Machine-learning estimates for materials that may not exist (not first-principles results).

Formula	Space group	System	Theory	Remark	Result
Ba<sub>5</sub>Nb<sub>4</sub>O<sub>15</sub>(0001) on a Zn<sub>2</sub>SnO<sub>4</sub>(100) [spinel (110)] substrate, coincidence cell 3	-	-	ML-r2SCAN+rVV10 with HSE06 band edges	-	conduction band discontinuity ΔE<sub>c</sub> (positive if higher in the film) 0.7 eV
LaNi2Pd10	Fmmm	-	ML-r²SCAN	-	density 11 g cm⁻³
Ba12Cu5In	Immm	-	ML-r²SCAN	-	localized surface plasmon resonance quality factor −ε<sub>1</sub>/ε<sub>2</sub> at 633 nm 0.4
monoclinic UMoMgO<sub>6</sub>	Cm, #8	oxygen interstitial, growth conditions most conducive to defect formation	ML-r2SCAN+rVV10 with HSE06 band edges	further charges may be stable	ΔE<sub>f</sub>(q = -1) with the Fermi energy at the VBM 3.6 eV
Si2ThP	Cmcm	-	ML-r²SCAN	-	density 6.3 g cm⁻³
monoclinic Sc<sub>6</sub>GeSb<sub>5</sub>	C2/m, #12	-	ML-r2SCAN+rVV10	-	reflectance at a wavelength of 450 nm 42 %
C16H8Te3	Pmn21	-	ML-r2SCAN+rVV10	-	energy difference between the first and second conduction bands 0.0 eV
Fm-3m BaO(100) on F-43m CdS(110), fit 2	-	-	ML-r2SCAN+rVV10	-	shortest film–substrate distance 2.2 Å
tetragonal GaLa<sub>2</sub>ZrN	P4/mmm, #123	-	ML-r2SCAN+rVV10	-	modulus of elasticity 129 GPa
Li2TeV4O12	P21/c	-	ML-r2SCAN + spin-orbit coupling	-	r2SCAN band gap with spin-orbit coupling 1.6 eV
Sr2Ca5Bi3Ir4Pd18	Cmmm	-	ML-r²SCAN	-	width of the hyperbolic region 0.00 eV
tetragonal Co<sub>2</sub>LaGe<sub>2</sub>	I4/mmm, #139	-	ML-r²SCAN	-	unscreened Drude plasma frequency ħω_p 3.4 eV
cubic Al<sub>6</sub>Ca<sub>4</sub>O<sub>12</sub>Se	I-43m, #217	-	ML-r²SCAN	-	absolute hydrostatic piezoelectric constant d<sub>h</sub> 0.0 pC/N
triclinic WCuBa<sub>2</sub>O<sub>6</sub>	P-1, #2	300 K	ML-r²SCAN	-	median MFP of heat-carrying phonons 14 nm
GdHf4Au	F-43m	-	ML-r²SCAN	-	magnitude of the spin polarisation P at the Fermi energy 5 %
tetragonal InRb<sub>2</sub>I<sub>3</sub>F<sub>2</sub>	P4/mmm, #123	-	ML-r2SCAN + spin-orbit coupling	-	spin-splitting strength α in the conduction band 0.000 eV Å
tetragonal Y<sub>4</sub>Ca<sub>2</sub>B<sub>3</sub>N<sub>2</sub>	I4/mmm, #139	-	ML-r2SCAN+rVV10	-	perceptual lightness L* 66
rhombohedral Zr<sub>2</sub>YAsSb<sub>2</sub>(01-12) surface	R-3m, #166	-	ML-r2SCAN+rVV10	-	mean tensile surface stress (τ<sub>11</sub> + τ<sub>22</sub>)/2 1.2 N/m
Hf2ReIr	Amm2	-	ML-r²SCAN	-	resistivity–mean free path product (ρλ) 18 ×10⁻¹⁶ Ω m²
tetragonal AgYSrS<sub>3</sub>	P4<sub>2</sub>/mnm, #136	-	ML-r2SCAN+rVV10 shifted to the HSE06 gap	-	optical constant n at 589 nm 2.6
MgAl3Ag2Ir2	I-43m	-	ML-r²SCAN	-	elastic constant C<sub>12</sub> 114 GPa
Si2TeS3	Pm	-	ML-r2SCAN+rVV10	-	longitudinal acoustic velocity 3.2 km s⁻¹
tetragonal Pt<sub>3</sub>Ir<sub>3</sub>Zr<sub>2</sub>	P4mm, #99	-	ML-r²SCAN	-	ρλ along the worst axis 15 ×10⁻¹⁶ Ω m²
TaW2RhS8	Amm2	-	an ML model of an independent-particle absorption spectrum (r2SCAN, shifted to HSE06's gap)	-	optical constant n at 589 nm 3.6
tetragonal BeMgSe<sub>2</sub>	I-42d, #122	-	ML-r²SCAN	-	absolute hydrostatic piezoelectric constant d<sub>h</sub> 0.1 pC/N
CaSO<sub>4</sub>(100) on a LiAlSi(110) substrate	-	-	ML-r2SCAN+rVV10 with HSE06 band edges	-	conduction band discontinuity ΔE<sub>c</sub> (positive if higher in the film) 2.4 eV
hexagonal GaFe<sub>2</sub>CoTe<sub>2</sub>	P6<sub>3</sub>/mmc, #194	-	ML-r²SCAN	probably metallic, and in good metals electrons carry most of the heat	minimum lattice thermal conductivity κ<sub>min</sub> 0.49 W/m·K
CdSTe (Te content 25%)/InAlAs (In content 50%), strained to In<sub>0.375</sub>Al<sub>0.625</sub>As (001)	-	-	ML-HSE06 + spin-orbit coupling	-	estimated bandgap of the second layer 1.5 eV
orthorhombic UNiRbTe<sub>3</sub>	Amm2, #38	-	ML-r2SCAN+rVV10	-	largest principal value of ω<sub>p</sub> 2.2 eV
hexagonal BiLu<sub>2</sub>O	P6<sub>3</sub>/mmc, #194	-	ML-r2SCAN+rVV10	-	Im ε<sub>inter</sub> at ħω = 0.5 eV 18
LaCu3Bi3P2O14	Cm	-	ML-r²SCAN	-	polaron mass for electrons 5 m₀
monoclinic Co<sub>2</sub>HfSc<sub>2</sub>	C2/c, #15	-	ML-r²SCAN	-	cohesive energy 5.0 eV atom⁻¹